Estimated by a model fitted to DFT

Task: estimate the ML-r2SCAN+rVV10 result for Cmcm SrSn(111) on Pnma HfSi(110).
Answer: work of separation 1.56 J/m²

Q: What does ML-r2SCAN+rVV10 give for tetragonal ScPO4 (110)/monoclinic CaGa4O7 (100)?
A: The work of separation is 1.13 J/m².

Task: estimate the ML-r2SCAN+rVV10 result for P63/mmc Ta2AlC(0001) on P42/mnm MoO2(100).
Answer: work of separation 3.79 J/m²

Q: What does ML-r2SCAN+rVV10 give for P21/m ZrTe3(001) on R-3c GaF3(10-14) (remark: this method failed a lab check: work of separation)?
A: The work of separation is 0.38 J/m².

Task: estimate the ML-r2SCAN+rVV10 result for cubic InAs (111)A/orthorhombic InGaN2 (010) [wurtzite (10-10)].
Answer: work of separation 1.32 J/m²

Q: What does ML-r2SCAN+rVV10 give for CrB-type TaB (010)/fcc Au (110)?
A: The work of separation is 3.92 J/m².

Task: estimate the ML-r2SCAN+rVV10 result for SiO2 (110) [I-42d]/orthorhombic HfGeTe4 (010).
Answer: work of separation 0.31 J/m²

Task: estimate the ML-r2SCAN+rVV10 result for orthorhombic Pd3S (111)/tetragonal V3B2 (100).
Answer: work of separation 4.64 J/m²

Task: estimate the ML-r2SCAN+rVV10 result for hexagonal Hf3Al3C5 (0001)/monoclinic Ag2SiS3 (10-1) (remark: this method failed a lab check: work of separation).
Answer: work of separation 1.65 J/m²

Q: What does ML-r2SCAN+rVV10 give for Pnma TiB(101) on R-3m Bi2Te3(0001) (remark: this method failed a lab check: work of separation)?
A: The work of separation is 2.6 J/m².

Q: What does ML-r2SCAN+rVV10 give for fcc Pd (110)/CrB-type NiB (111)?
A: The work of separation is 3.71 J/m².

Q: What does ML-r2SCAN+rVV10 give for hcp Lu (10-11)/tetragonal YPO4 (100) (remark: this method failed a lab check: work of separation)?
A: The work of separation is 1.59 J/m².

Task: estimate the ML-r2SCAN+rVV10 result for P63/mmc MoS2(0001) on Fm-3m AgCl(100).
Answer: work of separation 0.44 J/m²

Q: What does ML-r2SCAN+rVV10 give for Mg (0001)/rutile-structured GeO2 (100) (remark: this method failed a lab check: a work of adhesion's change between two substrates)?
A: The work of separation is 2.12 J/m².

Task: estimate the ML-r2SCAN+rVV10 result for orthorhombic GeS (100)/monoclinic CaTiSiO5 (100).
Answer: work of separation 0.47 J/m²

Q: What does ML-r2SCAN+rVV10 give for tetragonal AgIn5Se8 (001)/cubic LiBr (100)?
A: The work of separation is 0.22 J/m².